Calculated results with some random noise added

| formula | space group | case | functional | result |
|---|---|---|---|---|
| SiO2 | P3221 | H migration by the interstitial mechanism, α-quartz, charge -1 | approximate HSE06 | migration barrier (along [0 0 1]) 0.54 eV |
| ZrO2 | P21/c | vacancy-mediated Sn diffusion, monoclinic, on Zr's site, paired with a vacancy of Zr, charge -4 | approximate r2SCAN | long-range migration barrier (along [0 0 1]) 2.53 eV |